ML estimates for known or invented materials.

Formula; Functional; Remark; Result
a-La0.53Zr0.36Si0.11OxNy (N/(N+O) = 0.14); ML-r²SCAN with HSE06's shift; "a learned potential made the glass; this method failed a lab check"; estimated band gap energy by the Tauc method 3.92 eV
GaN–amorphous BeTiO3 interface; ML-r²SCAN with hybrid band edges; "a learned potential made the glass; this method failed a lab check"; conduction band offset (barrier for electrons) 0.91 eV